Estimates only: a machine-learned model predicted what each named method would give, and no value below is a calculation or measurement. Some random noise has been added.

Within the ML-r²SCAN approximation, the work of separation (relaxed, with the impurity staying on whichever surface gives the lower energy) for Ir(111) deposited over a sheet density of 3.4e14 C atoms per cm² on Ta2C(0001) (remark: not checked against measurements) takes the value 5.19 J m⁻².
The ML-HSE prediction for the binding energy for neutral pair from neutral constituents (energy cost of separating the pair) of the O-Hf pair (Oᵢ–Hf_Zn) in wurtzite ZnO (P6₃mc) is about 3.2 eV.
For reference, the ML-HSE complex binding energy (sum of the two neutral formation energies minus that of the neutral pair) for 1L-WS2 with the Nb_W substitutional defect sitting right next to an adsorbed Mo atom is 1.88 eV.
For the dopant segregation energy (best interface site relative to the semiconductor interior, negative if the interface is preferred) of the Zn_i defect at an interface site in the NbS/Si(100) stack (remark: an idealized interface), ML-r²SCAN yields -2.1 eV.
With ML-HSE, the E_bind for neutral defects (positive = bound) for the complex formed by a Pt dopant on an Y site and a N interstitial defect in cubic yttria (Ia-3) is 1.39 eV.
For the association energy (energy cost of separating the pair) for neutral pair from neutral constituents of Ag at an interstitial site neighboring Zr at an interstitial site (Ag_i–Zr_i) in rutile (TiO2), ML-HSE yields -0.2 eV.
The ML-HSE functional places the association energy for neutral defects (isolated defects minus complex) for the O_{Ge}-Fe_{Si} associate in zincblende GeSi (an ordered alloy) at about 1.5 eV.
Question: For the H interstitial sitting between the ScPd3 film and the Si(111) surface (remark: an idealized interface), what is the segregation energy (energy change on moving the dopant from inside the semiconductor to its most stable interface site) in ML-r²SCAN? Answer: -0.7 eV.
Within ML-HSE, the pair binding energy (neutral defects, isolated defects minus complex) for a defect pair of substitutional C on the Si site and the Si vacancy in zinc-blende Si0.5Ge0.5 (F-43m, cubic, atomically ordered alloy) comes to 0.3 eV.
Within the ML-HSE approximation, the binding energy (neutral pair relative to its separate neutral parts, positive if bound) for one Pd atom adsorbed on the sheet next to a single As atom replacing Mo in 1L-MoTe2 takes the value 2.7 eV.
Using ML-HSE, we find that the binding energy (positive if they attract) (between neutral defects) for interstitial Al next to interstitial Ti in diamond-cubic Ge (Fd-3m) is 1.1 eV.
ML-r²SCAN work of adhesion (energy per area to part the interface into relaxed surfaces, leaving the impurity where the energy is lower) for an overlayer of Cu(111) on NaTaO3(010) with 13.4 atoms/nm² of C at the buried interface (remark: not checked against measurements): 0.40 J m⁻².
Based on ML-r²SCAN, the relaxed separation work for a layer of Be(0001) on a substrate of Mo-terminated MoB2(0001) with 1.1e15 atoms/cm² of N sandwiched between them (remark: not checked against measurements) is estimated at about 2.9 J m⁻².
We report the ML-r²SCAN relaxed film-substrate work of separation for Al(001) deposited over Cl at 3.9 atoms per nm² on HfSi2(111) (remark: not checked against measurements) as about 0.6 J m⁻².
In the case of the Nb(110)/MgF2(101) junction incorporating 0.20 ML of S (remark: this method failed a lab check: a work of adhesion's change between two substrates), the relaxed film-substrate work of separation from ML-r2SCAN+rVV10 is 0.41 J m⁻².
According to ML-r²SCAN, the interface segregation energy for Bi substituting for Si at the Ta (bcc)/Si(110) interface (remark: an idealized interface) equals -1.4 eV.
In this work, the dopant segregation energy (positive if the dopant prefers the semiconductor interior to every interface site) for the Li interstitial where HfN (rock salt) meets Si(110) (remark: an idealized interface) at the ML-r²SCAN level is -0.7 eV.
